Values estimated by a neural network for possibly hypothetical materials (not calculations)

formula  method  remark  result
amorphous Sb0.53Te0.24Ge0.23  ML-r²SCAN+D3  a learned potential made the glass  predicted Eg (without band tails) 0.95 eV
amorphous aluminum silicon oxynitride (Si/(Al+Si) = 0.37, N/(N+O) = 0.16)  ML-DFT (r2SCAN)  a learned potential made the glass  predicted bandgap with tail states 3.61 eV
amorphous Ga0.56Sc0.23Al0.21Ox  ML-DFT (r2SCAN)  a learned potential made the glass  predicted bandgap with tail states 3.57 eV
amorphous silicon aluminum titanium oxynitride (Al/(Si+Al+Ti) = 0.17, Ti/(Si+Al+Ti) = 0.08, N/(N+O) = 0.33)  ML-DFT (r2SCAN)  a learned potential made the glass  predicted bandgap with tail states 2.15 eV
amorphous Si0.49Mg0.35Ta0.16O1.73  ML-hybrid DFT (HSE06)  a learned potential made the glass  predicted bandgap with tail states 5.23 eV
amorphous Te0.56Sb0.17Ge0.14Si0.13  ML-r²SCAN+D3  a learned potential made the glass  predicted Eg (without band tails) 1.11 eV
amorphous Ta37Y37As26 oxynitride with 29% N  ML-hybrid DFT (HSE06)  a learned potential made the glass  predicted bandgap with tail states 3.61 eV
amorphous Ga0.87La0.13Ox  ML-DFT (r2SCAN)  a learned potential made the glass  predicted bandgap with tail states 3.34 eV
amorphous Te-As (25 at.% As, balance Te)  ML-r²SCAN+D3  a learned potential made the glass  predicted Eg (without band tails) 0.90 eV
amorphous Se0.43Ge0.35As0.22  ML-hybrid DFT (HSE06)  a learned potential made the glass  predicted Eg (without band tails) 1.81 eV
amorphous S0.63Se0.2As0.17  ML-hybrid DFT (HSE06)  a learned potential made the glass  predicted Eg (without band tails) 2.69 eV
amorphous silicon tantalum yttrium oxynitride (Ta/(Si+Ta+Y) = 0.27, Y/(Si+Ta+Y) = 0.22, N/(N+O) = 0.05)  ML-DFT (r2SCAN)  a learned potential made the glass  predicted bandgap with tail states 3.62 eV
amorphous Te0.72Ga0.2Si0.08  ML-r²SCAN+D3  a learned potential made the glass  predicted Eg (without band tails) 1.06 eV
amorphous Sr72Si18Sc10 oxide  ML-DFT (r2SCAN)  a learned potential made the glass  predicted bandgap with tail states 3.44 eV
amorphous Te0.75Ga0.17Se0.08  ML-hybrid DFT (HSE06)  a learned potential made the glass  predicted Eg (without band tails) 1.26 eV
amorphous silicon tantalum oxynitride (Ta/(Si+Ta) = 0.36, N/(N+O) = 0.06)  ML-DFT (r2SCAN)  a learned potential made the glass  predicted bandgap with tail states 3.28 eV